Properties predicted by machine learning:

With ML-r²SCAN, we obtain for Co3Nb on amorphous ZrO2 (remark: a learned potential made the glass; this method failed a lab check) an effective workfunction Φ_eff of 4.2 eV.